{"formula": "Sr2LaPr3O8", "sg": "Pnma, no. 62", "xc": "ML-r2SCAN+U and HSE06", "ionic contribution to the dielectric constant": 20.8}
{"formula": "Pr2GeO5", "sg": "Pnma, no. 62", "xc": "ML-DFT-r2SCAN", "ionic contribution to the dielectric constant": 11.2}
{"formula": "LaAgSeS", "sg": "R-3m, no. 166", "xc": "ML-r2SCAN and r2SCAN+rVV10", "ionic contribution to the dielectric constant": 8.4}
{"formula": "MgSiN2", "sg": "I-42d", "xc": "ML-DFT-r2SCAN", "ionic contribution to the dielectric constant": 4.31}